Tl₂CdTa₂O₇ (space group C2/m) | ML-r2SCAN+rVV10 shifted to the HSE06 gap | estimated optical absorption onset relative to Eg 0.77 eV
Zn₂CrNpO₆ (space group P-1) | ML-r2SCAN+U | atomic volume 12 A^3/atom
GeV3O9 (space group P4212) | ML-r2SCAN+U | logarithmic volume derivative of the magnetic moment 0.1
Mg3Zn2Te5 (space group I-4m2) | ML-r2SCAN+rVV10 shifted to the HSE06 gap | absorption coefficient at 589 nm from direct transitions 0 per μm
Ti₃CoC₂As₂ (space group P3m1) | ML-DFT-r2SCAN | ρ 6.2 g/cc
LiI (space group R-3c) | ML-r2SCAN+rVV10 shifted to the HSE06 gap | refractive index at 589 nm (E ⊥ c) 2.0
B₂Ge₂O₇ (space group I-4m2), evaluated at temperature T = 300 K | ML-DFT-r2SCAN | phonon frequency below which 90% of the heat is carried 225 1/cm
La₈Y₇TiRu₁₆C₁₆ (space group P-4m2) | ML-DFT-r2SCAN | highest magnetic moment on any atom 0.16 Bohr magnetons
Na2ZrSi3O9 (space group P63/m) | ML-DFT-r2SCAN | E(VB) − E(VB−1) 0.00 eV
glassy Ta₀.₆₂Mg₀.₃₈O₁.₅₇₇N₀.₂₃₆ | ML-r2SCAN with HSE06's shift (remark: a learned potential made the glass; this method failed a lab check) | real part of the refractive index at 633 nm 2.08
Ti2NbGa3 (space group Amm2) | ML-DFT-r2SCAN | ε2^inter(5 eV) 12
glassy Mg₁₇Se₈₃ | ML-r2SCAN+rVV10 (remark: a learned potential made the glass) | mean nearest-neighbour bond distance 2.41 Å
Li₄Ca₈Th₇P₂N₁₄ (space group C2/c) | ML-r2SCAN with spin–orbit coupling | k-linear spin-splitting coefficient of the valence band 0.000 eV Å
Ca₂AlFeO₆ (space group C2/m) | ML-r2SCAN+U | C11 324 GPa
Ta3Ti3VZn3Cu3Pd3 (space group F-43m) | ML-DFT-r2SCAN | ε1 at 633 nm 0
MgBe₃Te₄ (space group P-4m2) | ML-r2SCAN+rVV10 and PBEsol+U | maximum shear piezoelectric charge constant 3.0 pC/N
La₆PdBi₂ (space group P-62m) | ML-DFT-r2SCAN | minimum unscreened ħω_p over polarizations 1.4 eV
amorphous C97Si3 at 2.289 g/cm³ | ML-r2SCAN+rVV10 (remark: a learned potential made the glass; the potential biases the coordination) | average atomic coordination 3
WBi (space group Pm-3m) | ML-DFT-r2SCAN | E_coh per atom 4.5 eV/atom
BrCuNiF6 (space group P-31c) | ML-r2SCAN+U | C33 90 GPa
NbBO₄ (space group P4₃) | ML-DFT-r2SCAN | effective LO phonon energy ħω_LO 97 meV
Cd₂SiB₂O₇ (space group R-3m) | ML-DFT-r2SCAN | polaron effective mass m*p (electron) 0.7 mₑ
ZrGaCu₄Al₂ (space group P4/mmm) | ML-DFT-r2SCAN | reflectivity at 550 nm 52 %
Mg₂LuGaO₆ (space group R3) | ML-DFT-r2SCAN | θ_Debye 526 K
YXe2Cl3F6 (space group Pmc21) | ML-DFT-r2SCAN | effective LO phonon energy ħω_LO 34 meV
Pt2RhPd (space group Cmmm) | ML-DFT-r2SCAN | unscreened free-electron (Drude) plasma energy 7.9 eV
Sr₃MoWO₇ (space group P2₁) | ML-DFT-HSE06 | real part of the refractive index 2.3
Y2NiCu3Al4 (space group P-4m2) | ML-DFT-r2SCAN | ε2^inter(0.5 eV) 81
Rb3SbCl6 (space group P42/m) | ML-r2SCAN+rVV10 shifted to the HSE06 gap | refractive index n in the crystallographic c direction at λ = 589 nm 1.9
SrRuTiO₅ (space group P-1) | ML-r2SCAN with spin–orbit coupling | spin-splitting energy ΔE (CB) 0 meV
Lu₂Mn₃Fe₉Co₄Si₂₂ (space group P-3m1) | ML-DFT-r2SCAN | ε2^inter(2 eV) 18
Ta2FeCo2 (space group P-62m) | ML-DFT-r2SCAN | reflectivity at 550 nm 56 %